# Learned estimates of DFT results for real and hypothetical materials (not simulated directly)

When the crystalline SnCa/amorphous silica interface is calculated with ML-r²SCAN (remark: a learned potential made the glass; this method failed a lab check), the effective work function is 3.1 eV. When the AlAg/amorphous alumina interface is calculated with ML-r²SCAN (remark: a learned potential made the glass; this method failed a lab check), the effective work function is 3.8 eV. When the PtRh/amorphous alumina interface, with 4.5 O/nm² at the interface is calculated with ML-r²SCAN (remark: a learned potential made the glass; this method failed a lab check), the effective work function is 6.1 eV. We ran ML-r²SCAN on the crystalline Bi$_3$ZrN$_4$/amorphous alumina interface, with 7 O/nm² at the interface (remark: a learned potential made the glass; this method failed a lab check) and found that its effective work function is 5.0 eV.